Surrogate-model predictions:

At the ML-DFT (r2SCAN) level, BiScTeO6 in P312 shows a r2SCAN gap without the coupling of 2.7 eV.

At the ML-DFT (r2SCAN) level, CuAl3O2N2 in P-3m1 shows a r2SCAN gap without the coupling of 2.0 eV.

According to ML-DFT (r2SCAN), Cs4Sb2O7 in P-1 has a r2SCAN gap without the coupling of 3.4 eV.

According to ML-DFT (r2SCAN), RbZrO(PO4) in Pna21 has a r2SCAN gap without the coupling of 5.1 eV.

At the ML-DFT (r2SCAN) level, KMnCd4AuSe6 in P2/c shows a r2SCAN gap without the coupling of 1.1 eV.

At the ML-DFT (r2SCAN) level, LGSe (LiGaSe2) in Pna21 shows a r2SCAN gap without the coupling of 2.8 eV.

At the ML-DFT (r2SCAN) level, NaInP4O12 in P21/c shows a r2SCAN gap without the coupling of 5.5 eV.

According to ML-DFT (r2SCAN), K6U2Te4O21 in P-1 has a r2SCAN gap without the coupling of 2.2 eV.

According to ML-DFT (r2SCAN), CuC2H6 in P21/c has a r2SCAN gap without the coupling of 2.8 eV.

According to ML-DFT (r2SCAN), TeAs2Se2O2 in P-1 has a r2SCAN gap without the coupling of 1.1 eV.

At the ML-DFT (r2SCAN) level, dysprosia (Dy2O3) in R-3 (remark: 4f levels left out) shows a r2SCAN gap without the coupling of 4.7 eV.

According to ML-DFT (r2SCAN), ordered Sr0.75Ca0.25O in Cmmm has a r2SCAN gap without the coupling of 3.8 eV.